crystal; symmetry; system; method; remark; result
Pb₃ZrTi₂O₉; Pmm2; 300 K; ML-r2SCAN+U; -; lattice thermal conductivity κ_pure of isotopically pure material 2.08 W/mK
Au; Fm3̄m; dilute Sc dopant; ML-DFT (r2SCAN); -; enthalpy of dissolution of the solute from its elemental form -2.52 eV
junction between Ge and SiGe (6.25% Ge), coherently strained to (110)-oriented GaAs; -; -; ML-HSE06+SOC; this method failed a lab check; conduction band offset ΔE_c (positive if lower in Ge) -0.42 eV
CaYRh4; F-43m; -; ML-DFT (PBEsol); -; intrinsic resistivity at 300 K 25.4 μΩ·cm
a-Ca–Mg–Nb–O (28.3 at.% Ca, 9.9 at.% Mg, 6.7 at.% Nb and 55.1 at.% O); -; -; ML-r2SCAN+rVV10; a learned potential made the glass; mass density 3.35 g/cm^3
a-Al–Y–Ca–O–N (29.3 at.% Al, 7.8 at.% Y, 6 at.% Ca, 47.2 at.% O and 9.7 at.% N); -; -; ML-r2SCAN+rVV10; a learned potential made the glass; elastic modulus 128 GPa
K2ThO3; C2/m; at 300 K; ML-r2SCAN+U; -; lattice thermal conductivity κ_pure of isotopically pure material 2.90 W/mK
SrAgP(0001) [P6₃/mmc]/Ca₃SiO(110) [Pnma] heterointerface; -; -; ML-r2SCAN+rVV10 with HSE06 band edges; -; valence band offset ΔE_v (positive if lower in Ca₃SiO) -0.21 eV
junction between AlGaAs (81.25% Al) and InAlP (87.5% In), coherently strained to (001)-oriented GaAs; -; -; ML-HSE06+SOC; this method failed a lab check; valence band offset ΔE_v (positive if lower in In₀.₈₇₅Al₀.₁₂₅P) -0.03 eV
Cs₂AgBiTe₃; P6₃/mmc; 300 K; ML-r2SCAN+rVV10; -; lattice thermal conductivity κ_pure of isotopically pure material 0.59 W/mK
Ti₂MnZnAl₄; P4/mmm; -; ML-DFT (r2SCAN); -; shear modulus 81 GPa
Zn₆Ge₄H₃₀Ru₅; P2/c; Ru(H) center; ML-r2SCAN with HSE06 band edges; further charges may be stable; ε(−/0) − E_v 1.68 eV
GaTe monolayer/CuZn(110) interface; -; -; ML-r2SCAN+rVV10 with HSE06 band edges; this method failed a lab check; φ_Bn 0.58 eV
YTa₂Al₂₀; Cm; -; ML-DFT (r2SCAN); -; bare plasma frequency ω_pl 3.21 eV
Ba₃ZnB₅O₁₀(AsO₄); Pmn2₁; -; ML-DFT (r2SCAN); without LO-TO splitting; ω_max(Γ) 1416 1/cm
SrY2Sc2Se2S5; Cmcm; In on Sc's site; ML-hybrid DFT (HSE06); further charges may be stable; ε(0/+) − E_v 0.01 eV